Surrogate-model predictions for possibly hypothetical materials (not first-principles results):

1. HoMo2SbO9 (space group C2/c): ML-TASK (remark: 4f levels left out) predicted band gap 3.9 eV
2. Si₂₁.₃Hf₁₂O₆₆.₇ glass: ML-r2SCAN with HSE06's shift (remark: a learned potential made the glass; this method failed a lab check) predicted Tauc gap 6.2 eV
3. gallium-selenium glass (15 at.% Ga and 85 at.% Se): ML-r2SCAN+rVV10 (remark: a learned potential made the glass) formation energy -0.1 eV/atom
4. Ti₃Pt/a-ZrO₂ gate stack, with 7 interfacial O atoms per nm²: ML-DFT-r2SCAN (remark: a learned potential made the glass; this method failed a lab check) effective work function 3.7 eV
5. Co(0001)/Sn-terminated SrSnO₃(010) (orthorhombic perovskite type) interface: ML-r2SCAN+rVV10 with HSE06 band edges electron barrier 0.9 eV
6. ZrZn₂Ge₂ (space group Cmcm): ML-DFT-r2SCAN resistivity at 300 K 23 μΩ cm
7. a-TiO₁.₂₂N₀.₅₂–monolayer MoS₂ interface: ML-r2SCAN with hybrid band edges (remark: a learned potential made the glass; this method failed a lab check) electron barrier 0.3 eV
8. monolayer InSe on Pt(111): ML-r2SCAN+rVV10 with HSE06 band edges (remark: this method failed a lab check) electron barrier 0.7 eV
9. Os₄GeSi₅(201) (space group P2₁2₁2): ML-RPBE adsorption energy of H by RPBE -0.5 eV
10. NbAl₃/SiGe(100) contact: ML-r2SCAN with HSE06 band edges (remark: this method failed a lab check) electron barrier 0.5 eV
11. Sr₂FeScPO₃(101) (space group P4/nmm): ML-DFT-r2SCAN work function 2.8 eV
12. Ge₂₈.₆Sc₁₀O₃₉.₉N₂₁.₅ glass: ML-DFT-HSE06 (remark: a learned potential made the glass) predicted gap with tail states 3.7 eV
13. Ni₄AuB(311̄) (space group C2/m): ML-DFT-r2SCAN work function 5.0 eV
14. SrCO₃(001) on Hg₂GeSe₄(001): ML-r2SCAN+rVV10 (remark: this method failed a lab check) work of separation 0.4 J/m²
15. MgZnGe₂As₃N (space group I4̄2m): ML-DFT-r2SCAN electronic permittivity 12
16. ScNbFe₃Ge (space group P2₁2₁2₁): ML-DFT-r2SCAN plasma frequency 1.9 eV
17. Tb₂Rh₃Bi₄ (space group Fmmm): ML-r2SCAN+rVV10 energy of formation -0.5 eV per atom
18. C₁₃H₁₃FS₂O₄ (space group P1̄): ML-r2SCAN+rVV10 hole mass 9 m_e
19. Ca16LuBi31O64 (space group Cm), (101) surface: ML-r2SCAN+rVV10 ionization potential 4.8 eV
20. GdY₁₀Fe₂Br₃O₁₈ (space group P1̄): ML-HSE06, on the structure from r2SCAN electronic permittivity in HSE06 3.7
21. Nd₃YTa₁₂O₃₆(001) (space group Cm): ML-DFT-r2SCAN (remark: 4f levels left out) ionization potential 6.7 eV
22. LaGaO3 (space group Pnma), Mo on La's site, in the growth that favours it most: ML-r2SCAN with HSE06 band edges (remark: further charges may be stable) formation energy with Fermi level in mid gap 1.9 eV
23. zirconium disulfide (space group P3̄m1), gallium substitutional on sulfur, under the most favorable growth conditions for the defect: ML-r2SCAN+rVV10 with HSE06 band edges (remark: further charges may be stable) formation energy with Fermi level in mid gap 2.0 eV
24. monolayer h-BN supported on Mo(100): ML-r2SCAN+rVV10 unrelaxed work of separation 1.5 J/m²
25. crystalline IrC/a-Al₂O₃ gate stack, with 7 interfacial O atoms per nm²: ML-DFT-r2SCAN (remark: a learned potential made the glass; this method failed a lab check) effective work function 5.4 eV
26. Cd₁₆Te₇Se₇S₂ (space group F4̄3m), cadmium vacancy diffusion, ion charge: 2, path: the easiest: ML-r2SCAN on a learned potential's paths migration barrier 0.8 eV
27. ZnTiN2 (space group P4/nmm), interstitial N, in the growth that favours it most: ML-r2SCAN with HSE06 band edges (remark: further charges may be stable) formation energy with Fermi level in mid gap 3.2 eV
28. CeLu7Zn7Pt8 (space group Pmmn): ML-DFT-r2SCAN shear modulus 35 GPa
29. Zn2SiO4 (space group Fddd), (111) surface: ML-DFT-r2SCAN ionization potential 6.2 eV
30. Ga₂Se₅ (2L): ML-r2SCAN+rVV10 (remark: this method failed a lab check) work of separation 0.28 J/m²
31. YNb3C4 (space group Pm-3m), (100) surface: ML-DFT-r2SCAN adsorption energy of Cl by r2SCAN -1.8 eV
32. Sr/CdSe(0001̄) contact: ML-DFT-r2SCAN interface energy -4.2 J/m²